# Surrogate-model predictions for known or invented materials

ML-HSE06 with spin–orbit coupling predicts that Si0.625Ge0.375/Si0.03125Ge0.96875 on Si0.5Ge0.5(001) (remark: this method failed a lab check) has a valence-band offset (Si0.625Ge0.375 minus Si0.03125Ge0.96875) of -0.57 eV.
ML-HSE06 with spin–orbit coupling predicts that an AlxGa1−xAs (x = 0.1875)/In0.1875Al0.4375Ga0.375Sb heterostructure, (001) orientation, at the in-plane lattice constant of InP (remark: this method failed a lab check) has a valence-band offset (Al0.1875Ga0.8125As minus In0.1875Al0.4375Ga0.375Sb) of -0.67 eV.
ML-HSE06 with spin–orbit coupling predicts that an InxGa1−xAs (x = 0.6875)/In0.125Ga0.875As0.125Sb0.875 heterostructure, (001) orientation, at the in-plane lattice constant of InAs (remark: this method failed a lab check) has a valence-band offset (In0.6875Ga0.3125As minus In0.125Ga0.875As0.125Sb0.875) of -0.46 eV.
ML-HSE06 with spin–orbit coupling predicts that Ge/In0.875Al0.125As0.1875P0.8125 on In0.375Al0.625As(001) (remark: this method failed a lab check) has a valence-band offset (Ge minus In0.875Al0.125As0.1875P0.8125) of 0.98 eV.
ML-HSE06 with spin–orbit coupling predicts that a Hg0.5Cd0.5S0.625Se0.3125Te0.0625/HgxZn1−xSe (x = 0.6875) heterostructure, (110) orientation, at the in-plane lattice constant of InP (remark: this method failed a lab check) has a valence-band offset (Hg0.5Cd0.5S0.625Se0.3125Te0.0625 minus Hg0.6875Zn0.3125Se) of -0.27 eV.
ML-HSE06 with spin–orbit coupling predicts that InAs/AlP0.4375Sb0.5625 on InP(001) (remark: this method failed a lab check) has a valence-band offset (InAs minus AlP0.4375Sb0.5625) of 0.19 eV.
ML-HSE06 with spin–orbit coupling gives In0.0625Ga0.9375As0.625Sb0.375/In0.875Ga0.125As0.75P0.25 on GaAs(001) (remark: this method failed a lab check) a valence-band offset (In0.0625Ga0.9375As0.625Sb0.375 minus In0.875Ga0.125As0.75P0.25) of 0.39 eV.
ML-HSE06 with spin–orbit coupling gives an InP/Zn0.6875Cd0.3125S0.3125Se0.6875 heterostructure, (110) orientation, at the in-plane lattice constant of GaSb (remark: this method failed a lab check) a valence-band offset (InP minus Zn0.6875Cd0.3125S0.3125Se0.6875) of 0.41 eV.
ML-HSE06 with spin–orbit coupling gives Si0.09375Ge0.90625/Al0.375Ga0.625As0.9375Sb0.0625 on Si(001) (remark: this method failed a lab check) a valence-band offset (Si0.09375Ge0.90625 minus Al0.375Ga0.625As0.9375Sb0.0625) of 0.59 eV.
ML-HSE06 with spin–orbit coupling gives Ge/In0.5625Al0.4375As on GaAs(001) (remark: this method failed a lab check) a valence-band offset (Ge minus In0.5625Al0.4375As) of 0.62 eV.
ML-HSE06 with spin–orbit coupling predicts that a GaAs/InxAl1−xSb (x = 0.1875) heterostructure, (001) orientation, at the in-plane lattice constant of In0.375Al0.625Sb (remark: this method failed a lab check) has a valence-band offset (GaAs minus In0.1875Al0.8125Sb) of 0.28 eV.
ML-HSE06 with spin–orbit coupling gives a Si1−xGex (x = 0.875)/In0.375Ga0.625As0.3125P0.6875 heterostructure, (001) orientation, at the in-plane lattice constant of GaAs (remark: this method failed a lab check) a valence-band offset (Si0.125Ge0.875 minus In0.375Ga0.625As0.3125P0.6875) of 0.71 eV.
ML-HSE06 with spin–orbit coupling gives Al0.125Ga0.875As0.875Sb0.125/In0.375Ga0.625As on InP(001) (remark: this method failed a lab check) a valence-band offset (Al0.125Ga0.875As0.875Sb0.125 minus In0.375Ga0.625As) of 0.14 eV.
ML-HSE06 with spin–orbit coupling predicts that a GaAs1−xSbx (x = 0.3125)/GaAs1−xPx (x = 0.875) heterostructure, (001) orientation, at the in-plane lattice constant of AlAs0.5P0.5 (remark: this method failed a lab check) has a valence-band offset (GaAs0.6875Sb0.3125 minus GaAs0.125P0.875) of 0.90 eV.
ML-HSE06 with spin–orbit coupling predicts that an AlxGa1−xN (x = 0.1875)/MgxZn1−xO (x = 0.1875) heterostructure, (0001) orientation, at the in-plane lattice constant of In0.125Ga0.875N (remark: this method failed a lab check) has a valence-band offset (Al0.1875Ga0.8125N minus Mg0.1875Zn0.8125O) of 0.04 eV.
ML-HSE06 with spin–orbit coupling predicts that a GaAs1−xSbx (x = 0.5)/CdS1−xSex (x = 0.5625) heterostructure, (001) orientation, at the in-plane lattice constant of In0.75Al0.25As (remark: this method failed a lab check) has a valence-band offset (GaAs0.5Sb0.5 minus CdS0.4375Se0.5625) of 1.41 eV.
ML-HSE06 with spin–orbit coupling predicts that an InxGa1−xP (x = 0.4375)/GaP1−xSbx (x = 0.6875) heterostructure, (001) orientation, at the in-plane lattice constant of GaSb (remark: this method failed a lab check) has a valence-band offset (In0.4375Ga0.5625P minus GaP0.3125Sb0.6875) of -0.50 eV.
ML-HSE06 with spin–orbit coupling predicts that an InAs/Hg0.25Mg0.75S0.9375Te0.0625 heterostructure, (001) orientation, at the in-plane lattice constant of InAs0.5P0.5 (remark: this method failed a lab check) has a valence-band offset (InAs minus Hg0.25Mg0.75S0.9375Te0.0625) of 1.20 eV.
ML-HSE06 with spin–orbit coupling gives a CdS1−xSex (x = 0.125)/InxGa1−xAs (x = 0.5625) heterostructure, (001) orientation, at the in-plane lattice constant of InP (remark: this method failed a lab check) a valence-band offset (CdS0.875Se0.125 minus In0.5625Ga0.4375As) of -1.26 eV.
ML-HSE06 with spin–orbit coupling gives In0.4375Al0.5625As/GaAs0.25Sb0.75 on InAs(110) (remark: this method failed a lab check) a valence-band offset (In0.4375Al0.5625As minus GaAs0.25Sb0.75) of -0.70 eV.
ML-HSE06 with spin–orbit coupling gives AlAs0.5P0.5/In0.125Al0.875As0.6875P0.3125 on AlAs0.875P0.125(001) (remark: this method failed a lab check) a valence-band offset (AlAs0.5P0.5 minus In0.125Al0.875As0.6875P0.3125) of -0.15 eV.
ML-HSE06 with spin–orbit coupling gives an InxAl1−xP (x = 0.3125)/In0.3125Al0.6875As0.875P0.125 heterostructure, (001) orientation, at the in-plane lattice constant of GaAs (remark: this method failed a lab check) a valence-band offset (In0.3125Al0.6875P minus In0.3125Al0.6875As0.875P0.125) of -0.51 eV.
ML-HSE06 with spin–orbit coupling predicts that a GaAs/Al0.25Ga0.75As0.5625Sb0.4375 heterostructure, (001) orientation, at the in-plane lattice constant of AlAs (remark: this method failed a lab check) has a valence-band offset (GaAs minus Al0.25Ga0.75As0.5625Sb0.4375) of -0.46 eV.
ML-HSE06 with spin–orbit coupling gives In0.875Ga0.125As/Al0.25Ga0.75As0.75Sb0.25 on InAs(001) (remark: this method failed a lab check) a valence-band offset (In0.875Ga0.125As minus Al0.25Ga0.75As0.75Sb0.25) of -0.29 eV.
ML-HSE06 with spin–orbit coupling predicts that an Al0.3125Ga0.6875As0.625Sb0.375/AlxGa1−xP (x = 0.3125) heterostructure, (001) orientation, at the in-plane lattice constant of GaAs0.5Sb0.5 (remark: this method failed a lab check) has a valence-band offset (Al0.3125Ga0.6875As0.625Sb0.375 minus Al0.3125Ga0.6875P) of 0.43 eV.
ML-HSE06 with spin–orbit coupling predicts that a GaAs/Al0.3125Ga0.6875P0.6875Sb0.3125 heterostructure, (001) orientation, at the in-plane lattice constant of InP (remark: this method failed a lab check) has a valence-band offset (GaAs minus Al0.3125Ga0.6875P0.6875Sb0.3125) of 0.03 eV.
ML-HSE06 with spin–orbit coupling gives an In0.1875Ga0.8125As0.25Sb0.75/HgxZn1−xTe (x = 0.3125) heterostructure, (001) orientation, at the in-plane lattice constant of Zn0.5Cd0.5Te (remark: this method failed a lab check) a valence-band offset (In0.1875Ga0.8125As0.25Sb0.75 minus Hg0.3125Zn0.6875Te) of 0.47 eV.
ML-HSE06 with spin–orbit coupling gives an InxGa1−xAs (x = 0.5)/GaAs heterostructure, (001) orientation, at the in-plane lattice constant of In0.1875Al0.0625Ga0.75As (remark: this method failed a lab check) a valence-band offset (In0.5Ga0.5As minus GaAs) of 0.07 eV.
ML-HSE06 with spin–orbit coupling gives an AlAs1−xSbx (x = 0.625)/In0.3125Al0.4375Ga0.25As0.5Sb0.5 heterostructure, (001) orientation, at the in-plane lattice constant of GaSb (remark: this method failed a lab check) a valence-band offset (AlAs0.375Sb0.625 minus In0.3125Al0.4375Ga0.25As0.5Sb0.5) of -0.13 eV.
ML-HSE06 with spin–orbit coupling gives an AlAs/AlAs heterostructure, (001) orientation, at the in-plane lattice constant of GaAs (remark: this method failed a lab check) a valence-band offset (first layer minus the second layer) of 0.00 eV.
ML-HSE06 with spin–orbit coupling gives an Al0.875Ga0.125As0.0625Sb0.9375/MgS1−xTex (x = 0.5625) heterostructure, (001) orientation, at the in-plane lattice constant of CdS0.125Se0.875 (remark: this method failed a lab check) a valence-band offset (Al0.875Ga0.125As0.0625Sb0.9375 minus MgS0.4375Te0.5625) of 1.45 eV.
ML-HSE06 with spin–orbit coupling gives a GaAs/InAs1−xSbx (x = 0.5) heterostructure, (001) orientation, at the in-plane lattice constant of GaAs (remark: this method failed a lab check) a valence-band offset (GaAs minus InAs0.5Sb0.5) of -0.97 eV.